Estimates, from a fitted model

For each compound: ML-estimated enthalpy of formation [eV atom⁻¹]; ML-estimated thermal conductivity [W/(m K)]; ML-estimated modulus of compression [GPa]; ML-estimated Debye temperature θ_D [K]; ML-estimated linear thermal expansion coefficient [10⁻⁶/K]
hexagonal MnBaIO3Cl2 (P63/m) | -1.82 1.1 36.3 220 20.1
MnTiS4 | -1.10 3.4 43.0 320 12.8
tetragonal In0.91Mg0.09 (I4/mmm) | -0.07 43 41.4 130 28.8
LaSb5 | -0.48 7.9 47.5 200 14.6
SrAlO3 | -3.11 7.1 156 560 10.5
cobalt tetrafluoride | -1.63 2.7 17.5 270 23.5
MoCsN2 | -0.50 6.1 57 250 16.2
Ag5Te3 | -0.12 0.61 55 150 20.2
NaF2 | -1.92 2.6 31.0 330 31.1
CrSi4 | -0.17 12 148 750 10.3
Mn0.8Co2.2TeO6 | -1.48 3.9 159 460 9.7
HfP | -1.44 23 157 350 9.5
F6Se | -1.62 1.5 6.9 150 35.3
Gd13Yb2 | -0.05 5.4 30.2 160 15.2
Au4Sr | -0.43 46 94 170 15.9
PCuF7 | -2.47 2.2 15.4 250 20.7
Al3Fe2O10P | -2.71 4.8 130 590 5.6
rhombohedral arsenic(III) fluoride (R-3c) | -2.17 1.2 8.3 180 37.5
DySe2Br11 | -0.73 0.52 10.9 120 32.4
Er2Mn5O13 | -2.48 3.2 169 530 7.6
cobalt digermanide | -0.14 33 143 400 14.5
CuMnS2 | -0.63 5.6 71 270 7.4
cubic thallic sulfide (Ia-3) | -0.23 0.74 23.3 140 20.5
HOYb | -2.17 3.8 76 340 16.1